Compound; Space group; Method; Result
SrMg2SnGe; P4/nmm; ML-r2SCAN meta-GGA; ratio of bulk modulus to shear modulus 1.4
Ca3Pd2Ga3Ge; P-62m; ML-r2SCAN meta-GGA; R at λ = 633 nm 57 %